Values estimated by a neural network for possibly hypothetical materials (not calculations)

At the ML-r2SCAN+rVV10 with HSE06 band edges level, monolayer Bi₂Se₃ supported on Sb(011̄2) (remark: this method failed a lab check) shows an n-type Schottky barrier height of -0.73 eV.